Crystal	Space group	Theory	Refractive index
gallium antimonate	Cmmm, no. 65	ML-r2SCAN+U and HSE06	2.0